Estimated by a model fitted to DFT

A-La2O3, H interstitial adjacent to the Mn interstitial; surrogate HSE06; E_bind for Fermi level in the middle of the gap (energy cost of separating the pair) 0.14 eV
4H-SiC, substitutional Ga impurity at the C site adjacent to a Si-site vacancy; ML-predicted HSE06; E_bind for (Ga_C–V_Si)²⁺ from Ga_C²⁺ + V_Si⁰ (energy cost of separating the pair) 3.87 eV
rhombohedral LaAlO3 (R-3c), C on O's site next to Ca on La's site; estimated HSE06; E_bind for (C_O–Ca_La)⁺ from C_O²⁺ + Ca_La⁻ (energy cost of separating the pair) 0.72 eV
Si, substitutional F adjacent to substitutional Zn; surrogate HSE06; E_bind for Fermi level in the middle of the gap (energy cost of separating the pair) 3.07 eV
GaAs, substitutional Ta impurity at the Ga site adjacent to the Cl interstitial; surrogate HSE06; E_bind for (Ta_Ga–Cl_i)⁺ from Ta_Ga⁺ + Cl_i⁰ (energy cost of separating the pair) 0.95 eV
α-Al2O3, substitutional Cu impurity at the Al site adjacent to the H interstitial; estimated HSE06; E_bind for (Cu_Al–H_i)⁰ from Cu_Al⁻ + H_i⁺ (energy cost of separating the pair) 1.19 eV
bixbyite In2O3 (Ia-3), Mg on In's site next to S on O's site; estimated HSE06; E_bind for Fermi level at the conduction band minimum (energy cost of separating the pair) 0.23 eV
monoclinic HfO2 (P21/c), In on Hf's site next to interstitial O; estimated HSE06; E_bind for Fermi level at the conduction band minimum (energy cost of separating the pair) -0.25 eV
ZnO, substitutional As impurity at the O site adjacent to a substitutional Si impurity at the O site; ML-predicted HSE06; E_bind for (As_O–Si_O)³⁺ from As_O⁺ + Si_O²⁺ (energy cost of separating the pair) 2.02 eV
GaN, substitutional C impurity at the N site adjacent to a substitutional Te impurity at the N site; ML-estimated HSE06; E_bind for (C_N–Te_N)²⁺ from C_N⁰ + Te_N²⁺ (energy cost of separating the pair) 1.3 eV
monoclinic ZrO2 (No. 14), substitutional Be impurity at the Zr site adjacent to the F interstitial; ML-predicted HSE06; E_bind for neutral pair from neutral constituents (energy cost of separating the pair) 0.71 eV
InGaZnO4 (P2/m), Mg on In's site next to Ti on Ga's site, an ordered alloy; ML-HSE06; E_bind for Fermi level at the valence band maximum (energy cost of separating the pair) -0.03 eV